These calculated values have been blurred a little, so none is exact

wurtzite AlN (P63mc), B on Al's site next to interstitial N by approximate HSE06 => binding energy (positive if they attract) (Fermi level at mid-gap) 1.71 eV
3C-SiC, migration of the vanadium interstitial, q=+2, unpaired electrons: 3 by approximate r2SCAN (remark: If the spin changes on the way, to 1 unpaired electrons, the barrier in r2SCAN could be as low as 2.49 eV; If the spin changes on the way, to 1 unpaired electrons, the barrier in HSE06 could be as low as 2.58 eV) => migration barrier (in all three dimensions) 2.87 eV
baddeleyite-type HfO2, Mg–Sn complex (MgHf–SnHf) by approximate HSE06 (remark: the host may rearrange around Mg_Hf–Sn_Hf(+1); a lower state of Mg_Hf–Sn_Hf(+1) may be missing) => transition level below conduction band (+1/0) 4.74 eV
CuAu-I ordered In0.5Ga0.5As, Sn–vacancy complex (SnIn–VGa), ordered mixed crystal by approximate HSE06 (remark: Sn_In–v_Ga can rearrange into a lower defect; v_Ga can rearrange into a lower defect) => binding energy (positive if they attract) (between neutral defects) 1.12 eV
α-Al2O3, C–Cl complex (CO–ClO) by approximate HSE06 (remark: C_O–Cl_O(+4) may not be converged; the host may rearrange around C_O–Cl_O(+4)) => binding energy (positive if they attract) (C_O(+3) + Cl_O(+1) → C_O–Cl_O(+4)) -0.33 eV
bcc Ta, migration of the He interstitial by approximate r2SCAN => migration barrier (in all three dimensions) 0.25 eV
WSe2 (P63/mmc), Pt migration by the interstitial mechanism, bulk 2H, charge 0 by approximate HSE06 => migration barrier (within the (0 0 1) plane) 0.78 eV
monoclinic ordered Hf0.5Zr0.5O2 (Pc, No. 7), Sc–Sr complex (ScHf–SrHf), ordered mixed crystal by approximate HSE06 => transition level above valence band (0/-1) 0.67 eV
rutile GeO2, Ge-vacancy-assisted migration of Ge-site Hf, q=-4 by approximate HSE06 => migration barrier (along [1 1 0]) 3.1 eV
zincblende AlAs, Al-vacancy-assisted migration of Al-site Zr, q=-2 by approximate r2SCAN => migration barrier (in all three dimensions) 1.52 eV
Ni (Fm-3m), Pt migration by the vacancy mechanism, fcc, on Ni's site, paired with a vacancy of Ni by approximate r2SCAN => migration barrier (in all three dimensions) 1.61 eV
zincblende ZnS, migration of the Ca interstitial, q=+2 by approximate HSE06 => migration barrier (in all three dimensions) 0.95 eV
zincblende Si0.5Ge0.5 (F-43m, No. 216), As–vacancy complex (AsSi–VSi), ordered mixed crystal by approximate HSE06 (remark: As_Si–v_Si(+1) can rearrange into a lower defect; As_Si–v_Si(0) can rearrange into a lower defect) => transition level below conduction band (+1/0) 0.52 eV
cubic Sc2O3 (Ia-3, No. 206), vacancy–H complex (V_O–H_i) by approximate HSE06 => binding energy (positive if they attract) (v_O(+2) + H_i(+1) → v_O–H_i(+3)) -0.67 eV
diamond-cubic Si, migration of the C interstitial, q=0 by approximate r2SCAN => migration barrier (in all three dimensions) 0.95 eV
wurtzite ZnO (P63mc), Cu on Zn's site next to a vacancy of O by approximate HSE06 => binding energy (positive if they attract) (Cu_Zn(0) + v_O(0) + e⁻ → Cu_Zn–v_O(-1)) 0.86 eV